| compound | symmetry | case | theory | remark | result |
|---|---|---|---|---|---|
| (001)-oriented tetragonal TlSr₂Ta₃O₁₀ surface | P4/mmm | - | ML-r2SCAN+rVV10 | - | ionization energy 6.1 eV |
| triclinic C₅H₁₁IN₂OS | P1̄ | - | ML-r2SCAN+rVV10 | - | bulk modulus 12 GPa |
| film of crystalline Nb₃MoC₄ on SiO₂ | - | - | ML-r2SCAN | a learned potential made the glass; this method failed a lab check | effective work function 4.1 eV |
| tetragonal LaCo₂B₂ | I4/mmm | boron diffusing interstitially, path: the easiest | ML-r2SCAN on a learned potential's paths | - | migration barrier 2.1 eV |
| HfRh on diamond(110) | - | - | ML-r2SCAN with HSE06 band edges | this method failed a lab check | electron barrier 4.4 eV |
| As₁₁Ge₁₃S₆₅Te₁₁ glass | - | - | an ML model of a learned potential | - | density 3.0 g/cm³ |
| Li₂ZrF₆(101̄0) [P3̄1m] covered by CaHBr(001) [P4/nmm] | - | - | ML-r2SCAN+rVV10 | this method failed a lab check | work of separation 0.2 J/m² |
| SrTiO₃(110) [Pm3̄m]/KBr(110) [Fm3̄m] junction | - | - | ML-r2SCAN+rVV10 with HSE06 band edges | - | valence offset (film less substrate) 0.3 eV |